1. AlZnInSn6 in Cmm2: ML-r²SCAN imaginary part of the relative permittivity at 633 nm 27.3
2. BaAlIrO5 in C2/c: ML-r2SCAN+U maximum integrated spin magnetization within an atomic sphere 0.70 μB
3. K4Hf4Cu3Te12Au in Ccc2: ML-r2SCAN+rVV10 shifted to the HSE06 gap optical anisotropy Δn (589 nm) 0.76
4. MgIn5Al in P4/mmm: ML-r²SCAN stiffness matrix element C33 57 GPa
5. Ti4CrMn5 in P4/mmm: ML-r²SCAN ωp,min 3.16 eV
6. PbYO(AsO4) in C2/c: ML-r2SCAN shifted to the HSE06 gap Δn (long-wavelength limit) 0.070
7. PbBi4Mn2Ti3O15 in P1: ML-HSE06 predicted energy gap including spin-orbit interaction 2.38 eV
8. SnNb2O7 in Imma: ML-r2SCAN+rVV10 net spin moment 0.000 μB/atom
9. Tb2Al2Ga2Ge3O2 in I4/mmm: ML-r²SCAN g(EF) 0.160 per eV per atom
10. BiRhSe3 in R3m: ML-r2SCAN+rVV10 in-plane electron effective mass m*ab 0.41 mₑ
11. K2Y2(SeO4)F6 in P2_1/c: ML-r2SCAN+SOC conduction band spin splitting parameter αc 0.0000 eV Å
12. CoRh5Ga4 in P4/mmm: ML-r²SCAN (remark: probably metallic, and in good metals electrons carry most of the heat) glass limit of κ_lat 1.12 W m-1 K-1